La₂Ga₃PoGe₃ in Immm
functional: ML-GGA-PBEsol
bulk resistivity at room temperature: 41 μΩ cm

CaHf₂Al₁₃Zn₃ in I4/mmm
functional: ML-r²SCAN
bulk resistivity at room temperature: 16 μΩ cm

YCu₂Sr₃ in P6/mmm
functional: ML-r²SCAN
bulk resistivity at room temperature: 59 μΩ cm

Pd₇As in Fm3̄m
functional: ML-r²SCAN
bulk resistivity at room temperature: 45 μΩ cm

YZrO₂ in Pnma
functional: ML-r²SCAN
bulk resistivity at room temperature: 82 μΩ cm

ZrAl₄Zn₂N₇ in R3̄m
functional: ML-r²SCAN
bulk resistivity at room temperature: 50 μΩ cm

Mg3Co in P63cm
functional: ML-PBEsol with spin–orbit coupling
bulk resistivity at room temperature: 34 μΩ cm

Zr₅Al₃Ge in Ibam
functional: ML-r²SCAN
bulk resistivity at room temperature: 134 μΩ cm